Estimates for ideal, clean interfaces

surrogate r²SCAN+rVV10 gives a film of holmium(10-11) (P63/mmc) on dimolybdenum carbide (101) (Pbcn) an ideal work of separation of 4 J/m².
surrogate r²SCAN+rVV10 predicts that a film of Ba3Nb2O8(0001) (R-3m) on TcP3(100) (Pnma) has an ideal work of separation of 0.4 J/m².
surrogate r²SCAN+rVV10 predicts that a film of indium(101) (I4/mmm) on zirconium(10-11) (P63/mmc) has an ideal work of separation of 2.8 J/m².
surrogate r²SCAN+rVV10 gives a film of indium monotelluride (111) (Fm-3m) on tungsten disilicide (101) (I4/mmm) an ideal work of separation of 1.3 J/m².
surrogate r²SCAN+rVV10 gives Fm-3m CoSi2(110) on Pbcn Rh2O3(010) (remark: this method failed a lab check: work of separation) an ideal work of separation of 3.9 J/m².
surrogate r²SCAN+rVV10 gives a film of cobalt distannide (101) (I4/mcm) on dizirconium silicide (101) (I4/mcm) an ideal work of separation of 2.6 J/m².
surrogate r²SCAN+rVV10 predicts that a film of AuSn4(001) (Ccce) on yttrium oxyfluoride (0001) (R-3m) (remark: this method failed a lab check: work of separation) has an ideal work of separation of 0.2 J/m².
surrogate r²SCAN+rVV10 gives a film of titanium nitride (100) (Fm-3m) on SrCuAs(10-10) (P63/mmc) (remark: this method failed a lab check: work of separation) an ideal work of separation of 1.1 J/m².
surrogate r²SCAN+rVV10 predicts that Pd(111) on ReB2(10−10) (rhenium diboride structure) (remark: this method has passed no lab check, and failed one on pairs that react) has an ideal work of separation of 4.6 J/m².
surrogate r²SCAN+rVV10 predicts that a film of molybdenum dioxide (10-1) (P21/c) on nickel disilicide (111) (Fm-3m) has an ideal work of separation of 1.6 J/m².
surrogate r²SCAN+rVV10 gives R-3m CaCN2(11-20) on P3121 AlPO4(0001) an ideal work of separation of 1.5 J/m².
surrogate r²SCAN+rVV10 predicts that a film of ZrW2(110) (Fd-3m) on tantalum monoboride (010) (Cmcm) has an ideal work of separation of 5.7 J/m².
surrogate r²SCAN+rVV10 gives Pnma NiGe(101) on Pm-3m BaMoO3(110) an ideal work of separation of 1.3 J/m².
surrogate r²SCAN+rVV10 predicts that a film of osmium(0001) (P63/mmc) on cadmium sulfide (0001)A (P63mc) (remark: this method failed a lab check: work of separation) has an ideal work of separation of 2.1 J/m².
surrogate r²SCAN+rVV10 gives a film of Nb3Te(110) (Pm-3n) on barium stannate (110) (Pm-3m) (remark: this method failed a lab check: work of separation) an ideal work of separation of 3.3 J/m².
surrogate r²SCAN+rVV10 predicts that a film of tungsten carbide (10-10) (P-6m2) on CsHgF3(100) (Pm-3m) (remark: this method failed a lab check: work of separation) has an ideal work of separation of 1.3 J/m².
surrogate r²SCAN+rVV10 gives a film of scandium trialuminide (100) (Pm-3m) on gallium arsenide (110) (F-43m) (remark: this method failed a lab check: work of separation) an ideal work of separation of 1.4 J/m².
surrogate r²SCAN+rVV10 predicts that Pmmn Ag3Sn(100) on Pm-3m Ca3PN(110) (remark: this method failed a lab check: work of separation) has an ideal work of separation of 1.1 J/m².
surrogate r²SCAN+rVV10 gives a film of TaNi3(100) (Pmmn) on magnesium silicon nitride (100) (Pna21) (remark: this method failed a lab check: work of separation) an ideal work of separation of 2.9 J/m².
surrogate r²SCAN+rVV10 gives P63/mmc Be(0001) on P-3m1 HfS2(0001) (remark: this method failed a lab check: work of separation) an ideal work of separation of 0.4 J/m².
surrogate r²SCAN+rVV10 gives a film of yttrium diboride (11-20) (P6/mmm) on nickel subsulfide (10-11) (R32) an ideal work of separation of 2.4 J/m².
surrogate r²SCAN+rVV10 gives a film of YbIn(100) (Pm-3m) on indium antimonide (110) (F-43m) (remark: this method failed a lab check: work of separation) an ideal work of separation of 1.6 J/m².
surrogate r²SCAN+rVV10 gives P-62m Pd2Ge(11-21) on P21/c MoO2(010) an ideal work of separation of 1.1 J/m².
surrogate r²SCAN+rVV10 predicts that a film of CdZnTe2(100) (P-4m2) [zincblende (110)] on potassium iodide (110) (Fm-3m) has an ideal work of separation of 0.2 J/m².